Neural-network predictions for real and hypothetical materials (not first-principles results)

Task: estimate the ML-r²SCAN result for Fe-Zr-B glass (16 at.% Zr and 12 at.% B, balance Fe) (remark: a learned potential made the glass).
Answer: ΔE_form 0.02 eV/atom